According to ML-DFT (r2SCAN), VCr3Si [R3m] (remark: without LO-TO splitting) has a highest zone-center phonon frequency of 385 cm-1.